| Crystal | Space group | Case | Functional | E_vac − E_VBM [eV] |
|---|---|---|---|---|
| La2O3 | Ia-3 | (111) surface | ML-DFT-r2SCAN | 4.9 |
| CaSn4Te5 | R-3m | (10-14) surface | ML-DFT-r2SCAN | 4.2 |
| Be1 Cr2 S4 | Fd-3m, cubic | (3 1 1)-oriented surface | ML-DFT-r2SCAN | 5.6 |
| ZnAl(HRhO4)(RhO4)·2H2O | P21, monoclinic | (0 0 1)-oriented surface | ML-r²SCAN+rVV10 | 5.8 |
| Bi1 O4 Y1 | P2/c, monoclinic | (1 1 -1)-oriented surface | ML-DFT-r2SCAN | 6.8 |
| I1 O2 Pb1 Sb1 | Cmcm, orthorhombic | (0 1 0)-oriented surface | ML-DFT-r2SCAN | 6.2 |
| Ca2 Cs2 Hf1 O10 Ta2 | P21/c, monoclinic | (1 0 0)-oriented surface | ML-DFT-r2SCAN | 3.2 |
| Al1 Co1 O3 | C2/m, monoclinic | (1 0 0)-oriented surface | ML-r²SCAN+rVV10 | 6.2 |
| C1 Si2 Te1 | P-421m, tetragonal | (1 0 0)-oriented surface | ML-DFT-r2SCAN | 4.9 |
| Be(NO3)2 | Pbca | (010) surface | ML-r²SCAN+U+rVV10 | 8.5 |
| ordered Hg0.5Zn0.5Se0.5S0.5 | I212121, orthorhombic | (1 0 1)-oriented surface | ML-DFT-r2SCAN | 5.9 |
| Ca8PtGe15O40 | Cm | (31-3) surface | ML-r²SCAN+rVV10 | 6.0 |
| BaCu4O5 | P4/m | (120) surface | ML-DFT-r2SCAN | 4.4 |
| Ba1 Hf1 Ir1 O6 | P-31c, trigonal | (11-24)-oriented surface | ML-DFT-r2SCAN | 5.5 |
| LiCu3Ge2O6 | C2/m | (100) surface | ML-DFT-r2SCAN | 4.8 |
| Na3PO4 | Pmn21 | (010) surface | ML-r²SCAN+rVV10 | 4.8 |